Learned estimates of DFT results for real and hypothetical materials (not calculations).

When the Si₀.₈Ga₀.₂O₁.₉/single-layer WSe₂ heterojunction is calculated with ML-r2SCAN with hybrid band edges (remark: a learned potential made the glass; this method failed a lab check), the electron barrier is 1.34 eV.
We ran ML-r2SCAN with hybrid band edges on amorphous Lu0.7Sn0.3O1.65 on 4H-SiC (remark: a learned potential made the glass; this method failed a lab check) and found that its electron barrier is -0.72 eV.
When the B₀.₈Ti₀.₂O₁.₁₆N₀.₂₉/4H-SiC heterojunction is calculated with ML-r2SCAN with hybrid band edges (remark: a learned potential made the glass; this method failed a lab check), the electron barrier is 1.27 eV.
We ran ML-r2SCAN with hybrid band edges on the Al₀.₇B₀.₃O₁.₂₉N₀.₁₄/GaN heterojunction (remark: a learned potential made the glass; this method failed a lab check) and found that its electron barrier is 3.14 eV.
When the Lu₀.₉Al₀.₁O₁.₅/4H-SiC heterojunction is calculated with ML-r2SCAN with hybrid band edges (remark: a learned potential made the glass; this method failed a lab check), the electron barrier is 0.15 eV.
When the Tm₂O₃/GaN heterojunction is calculated with ML-r2SCAN with hybrid band edges (remark: a learned potential made the glass; this method failed a lab check; 4f levels left out), the electron barrier is 1.33 eV.
When the Sn₀.₉Mg₀.₁O₁.₉/4H-SiC heterojunction is calculated with ML-r2SCAN with hybrid band edges (remark: a learned potential made the glass; this method failed a lab check), the electron barrier is -1.85 eV.
When the PNbO₄/GaN heterojunction is calculated with ML-r2SCAN with hybrid band edges (remark: a learned potential made the glass; this method failed a lab check), the electron barrier is 1.49 eV.